# ML estimates (not simulated directly)

ML-r2SCAN with HSE06 band edges predicts that a lanthanum-for-barium substitution in Zr7Ba2O16 (#148) (in the growth limit that most favours this defect) (remark: further charges may be stable) has a formation energy ΔE_f with the Fermi level at the center of the bandgap of -1.92 eV.